At the ML-r2SCAN with HSE06 band edges level, Sc3CoC4 on N-terminated diamond(111) (remark: this method failed a lab check) shows an electron barrier of 1.54 eV.
According to ML-DFT (r2SCAN), the (10-10) surface of Zr5CoSn3 (space group #193) has a work function of 4.31 eV.
At the ML-DFT (r2SCAN) level, a RuO2/Ge(001) stack shows an interface energy of -1.24 J/m².
At the ML-DFT (r2SCAN) level, the (021) surface of Sr2Co(SO4)F4 (space group #51) shows an ionization potential of 5.00 eV.
At the ML-DFT (r2SCAN) level, La3NiGa3 (space group #12) shows an estimated band gap of 0.00 eV.
At the ML-DFT (r2SCAN) level, Lu2ScAlS6 (space group #182) shows an electronic permittivity of 6.30.
According to ML-r2SCAN+rVV10, Pnma TiSi(001) on Im-3m W(110) (remark: this method failed a lab check) has a work of separation of 4.26 J/m².
According to ML-hybrid DFT (HSE06), Cr3Fe4MoO16 (space group #1) has an electronic permittivity of 6.56.
According to ML-DFT (r2SCAN), Ba9NaNiIO30 (space group #149) has a mean electron mass of 10.4 electron masses.
At the ML-DFT (r2SCAN) level, the (001) surface of CoRuRh4 (space group #47) shows a surface energy of 2.41 J/m².
According to ML-DFT (r2SCAN), the dilute limit of Co doping in Mo (space group #223) has a heat of solution from its element of 0.56 eV.
At the ML-hybrid DFT (HSE06) level, C26H24Br2CuN4O8 (space group P-1) shows an estimated band gap of 3.51 eV.
According to ML-r2SCAN+rVV10, double perovskite Cs2AgAsBr6 has a hole mass of 0.36 m_e.
According to ML-B3LYP, Zr2B8PbSe6O (space group #5) has a static permittivity of 12.8.
According to ML-r2SCAN+rVV10, amorphous Si69In31 oxynitride with 53% N (remark: a learned potential made the glass) has a density of 4.11 g/cm³.
At the ML-DFT (r2SCAN) level, the (100) surface of MgCaZnAsP (space group Cmc21) (from the bulk band edges) shows an ionization potential of 4.32 eV.
At the ML-DFT (r2SCAN) level, the (110) surface of CuCd2MnS4 (space group #121) shows a surface energy of 0.51 J/m².
At the ML-r2SCAN with HSE06's shift level, Si0.47Al0.26La0.21B0.06Ox glass (remark: a learned potential made the glass; this method failed a lab check) shows an estimated Tauc gap of 6.56 eV.
At the ML-r2SCAN+U level, SrScUO5 (space group #15) shows a mean electron mass of 3.9 electron masses.
At the ML-DFT (r2SCAN) level, the (10-1) surface of V4Mo2Al3 (space group C2/m) shows a surface energy of 2.39 J/m².
According to ML-DFT (r2SCAN), the Sn impurity in Ti at T = 800 K has a free energy of segregation to grain boundaries of -0.23 eV.
According to ML-DFT (r2SCAN), a VB2/Si(111) stack has an interface energy of 1.58 J/m².
According to ML-DFT (r2SCAN), PrRhGe2 (space group #63) has an energy of formation of -0.90 eV per atom.
At the ML-DFT (r2SCAN) level, the (111) surface of Nb4B3 (space group Pc) shows a surface energy of 3.11 J/m².